## intermetallic NpRh$_2$Bi$_2$ (P4/nmm), Rh_Bi + Bi_Rh antisite pair, charge: 0
ML-r²SCAN results
energy to exchange two nearby atoms: 2.35 eV

## NaCuTiS$_3$ (sodium copper titanium sulfide) (Pnma), (1 0 1) facet, from the bulk band edges
ML-HSE06 results
ionization energy: 5.14 eV

## S in the Pd matrix (T = 750 K)
ML-r²SCAN results
free energy of segregation to grain boundaries: -1.05 eV

## double perovskite Sr$_2$NiUO$_6$
ML-r2SCAN+U results
estimated band gap: 2.08 eV